At the ML-r2SCAN and HSE06 level, Ni₂W₂SiO₁₀ (space group Cc) shows an εs of 15.9.

According to ML-r2SCAN and HSE06, Y₃NiAlS₇ (space group P1̄) has an εs of 14.4.

At the ML-r²SCAN level, Ca₂Nb₂O₇ (space group P3̄1m) shows an εs of 8.6.

According to ML-r²SCAN, Zn₂SnHfN₄ (space group I4̄) has an εs of 12.0.

According to ML-r²SCAN, Rb₂BaNb₂O₇ (space group I4/mmm) has an εs of 60.2.

At the ML-r2SCAN and r2SCAN+rVV10 level, Rb₂Lu₅Tl₃Ge₅S₁₅ (space group P1̄) shows an εs of 16.9.

According to ML-r²SCAN, Gd₂USe₅ (space group Pnma) has an εs of 20.5.

According to ML-r²SCAN, Si₁₁As₄ (space group P4̄m2) has an εs of 11.9.

According to ML-r2SCAN+U and HSE06, SrCoBO6 (space group C2) has an εs of 10.8.

According to ML-r2SCANh, P₄O₇ (space group P2₁/c) has an εs of 5.09.

According to ML-r2SCAN+U and HSE06, AgCrSnSe₃ (space group Cmcm) has an εs of 27.6.

According to ML-r2SCAN and r2SCAN+rVV10, Sr9Ca3Mg4Ir4Se6O18 (space group P-1) has an εs of 19.2.

At the ML-r²SCAN level, Sr₂MnSnO₆ (space group Fm3̄m) shows an εs of 27.0.

According to ML-r²SCAN, Ra5V3O12F (space group P63/m) has an εs of 10.7.

At the ML-r2SCAN and r2SCAN+rVV10 level, K₂Na₂SeS (space group P4mm) shows an εs of 7.2.

According to ML-r2SCAN and r2SCAN+rVV10, Ba2CdBiSb (space group Cmc21) has an εs of 18.6.

At the ML-r²SCAN level, CaHfSi3O9 (space group P-6c2) shows an εs of 7.6.

At the ML-r²SCAN level, Li₂Cr₃Hf₄Si₃O₂₄ (space group P1) shows an εs of 9.8.

According to ML-r2SCAN+U and HSE06, Ba₂LaPuO₆ (space group P2₁/c) has an εs of 23.2.

At the ML-PBEsol+U level, BaSr₃Mo₄O₁₂ (space group P2₁) shows an εs of 29.1.

At the ML-r2SCAN+U and HSE06 level, Co5InS8 (space group F-43m) shows an εs of 14.1.

According to ML-r2SCAN and HSE06, BaMnTeO₆ (space group P3̄1c) has an εs of 11.0.

At the ML-r²SCAN level, CaMoO₄ (space group P2₁/c) shows an εs of 8.8.

At the ML-r²SCAN level, BiPO₄ (space group Cmcm) shows an εs of 31.4.